Formula, Space group, Case, Theory, Remark, Result
"LiZnN(110)/GaAs(111)A junction, lattice match 2", -, -, ML-r²SCAN+rVV10, this method failed a lab check, work of separation 1.53 J/m²
Sn6PtO3, P63/mmc, -, ML-r2SCAN, -, predicted band gap 0.00 eV
"a-As–Se–S (12 at.% As, 47 at.% Se and 41 at.% S)", -, -, ML-r2SCAN, a learned potential made the glass, static dielectric constant 7.02
LaNi3AgZn, P2/m, (102) surface, ML-r2SCAN, -, adsorption energy of H by r2SCAN -0.86 eV
"a-Si0.272B0.543N0.185:H (19 at.% H, density 2.865 g/cm³)", -, -, ML-r²SCAN+rVV10, a learned potential made the glass, formation energy -0.02 eV/atom
BaSrTb8O14, P63/m, -, ML-GW (G₀W₀@r²SCAN), 4f levels left out, predicted band gap 5.79 eV
Y15Bi6Sb4As5, P1, -, ML-r²SCAN+rVV10, -, formation energy -1.35 eV per atom
a-Mg–Se (14 at.% Mg and 86 at.% Se), -, -, ML-r²SCAN+rVV10, a learned potential made the glass, density 4.13 g/cm³
Ir3InGa2, P-3m1, -, ML-r2SCAN, -, formation energy -0.28 eV per atom
Pb2BiTaO6, Pmn21, "(100) surface plane, from the bulk band edges", ML-HSE06, -, ionization potential 5.92 eV
magnesium, P63/mmc, Y as a dilute alloying solute, ML-r2SCAN, -, heat of solution from its element 0.15 eV
AuCo7, Fm-3m, -, ML-r2SCAN, -, predicted band gap 0.00 eV